Estimated by a model fitted to DFT

Compound  Space group  System  Method  Remark  Result
rhombohedral lanthanum aluminate  -  interstitial chromium diffusion, charge state +2  ML-predicted HSE  -  migration barrier 1.6 eV
zinc-blende gallium arsenide  -  (Kᵢ + In_Ga) complex  ML-HSE  -  association energy for In_Ga[0] + Kᵢ[+] ⇌ (In_Ga–Kᵢ)[+] (isolated defects minus complex) 0.05 eV
CaF2  Fm-3m  interstitial F next to interstitial Ni  ML-estimated HSE  shallow levels aren't counted  trap depth E_c − E_t (2+/+) 7.73 eV
monoclinic zirconia  -  interstitial iron diffusion, charge state +1  ML-predicted r²SCAN  -  migration barrier 2.73 eV